Formula & Space group & Case & Functional & Remark & Result \\
\hline
Al2O3(0001) (corundum type) with a Sr(001) overlayer & - & - & ML-r²SCAN+rVV10 & this method failed a lab check & work of separation W_sep 1.48 J/m2 \\
F8MgSb2(100) & C2/m, #12 & - & ML-r²SCAN+rVV10 & - & ionisation energy 7.38 eV \\
MnO6SbZn & Pmm2, #25 & - & ML-r²SCAN+U & - & Drude plasma frequency 1.16 eV \\
Al2CGe2Y2 & I4/mmm, #139 & - & ML-DFT-r2SCAN & - & bulk modulus K 98 GPa \\
Ce3Tl5 & Cmcm & - & ML-DFT-r2SCAN & - & bulk resistivity at room temperature 97 micro-ohm cm \\
Cd4Se3Te & R3m, #160 & - & ML-r²SCAN+rVV10 & - & G 14.0 GPa \\
KO6SeSrY & P42/nnm, #134 & - & ML-DFT-HSE06 & - & predicted electronic band gap 4.05 eV \\
rutile-structured IrO2(110) with a Co(0001) overlayer & - & - & ML-r²SCAN+rVV10 & this method failed a lab check & work of separation W_sep 2.90 J/m2 \\
Pd2Sc3Zn7 & R-3m, #166 & - & ML-DFT-r2SCAN & - & G 47.8 GPa \\
O4SeTeY4 & R-3m, #166 & - & ML-r²SCAN+rVV10 & - & effective mass of electrons 0.76 mₑ \\
amorphous magnesium aluminum silicon oxide (Mg0.45Al0.32Si0.23O1.39) & - & - & an ML model of a learned potential & - & volumetric mass density 2.76 g/cc \\
O3Rb3Sb & I-43m, #217 & Te_Sb & ML-r²SCAN with HSE06 band edges & further charges may be stable & (0/+1) defect level above the top of the valence band 2.71 eV \\
C2H6O2S & Pcca, #54 & O_i & ML-r²SCAN with HSE06 band edges & further charges may be stable & (−1/0) defect level above the top of the valence band 3.91 eV \\
NaBa2TcN4 & Pmmn & (100) surface & an ML model of the study of adsorption in HSE06+D4 (starting from r²SCAN+rVV10's structures) & - & O adsorption energy (HSE06+D4) 0.85 eV \\
Sr3Ag8Se5S2 & Pca21 & F on Se's site & ML-DFT-HSE06 & further charges may be stable & (0/+1) defect level above the top of the valence band 1.19 eV \\
CaIn2O4 & Fd-3m, #227 & Cl_O & ML-r²SCAN with HSE06 band edges & further charges may be stable & (0/+1) defect level above the top of the valence band 3.53 eV \\
a-Al2O3–crystalline CdWC2 interface, with 7 interfacial O atoms per nm² & - & - & ML-DFT-r2SCAN & a learned potential made the glass; this method failed a lab check & effective metal work function 4.69 eV \\
Bi14Cs14Pt11Sb4Zr3 & P21/m, #11 & - & ML-r²SCAN and r²SCAN+rVV10 & - & static relative permittivity 13.1 \\
GaAlGeSiAs2 & P3m1 & - & ML-DD-r²SCANH with spin-orbit coupling & - & predicted electronic band gap 1.38 eV \\
BaPd(010) on B6P(01-12) & - & - & ML-r²SCAN+rVV10 & this method failed a lab check & work of separation W_sep 1.74 J/m2 \\
As2CaCs2Sr & Pmc21, #26 & - & ML-r²SCAN+rVV10 & - & effective mass of electrons 0.28 mₑ \\
LaMnF6 & Cmcm & - & ML-r²SCAN+U and HSE06 & - & static relative permittivity 8.7 \\
amorphous Si-Y-O (cation ratio Si:Y = 87:13) & - & - & ML-DFT-HSE06 & a learned potential made the glass & predicted energy gap including band tails 6.09 eV \\
bilayer Rb2Se & - & - & ML-r²SCAN+rVV10 & this method failed a lab check & ideal work of separation 0.263 J/m2 \\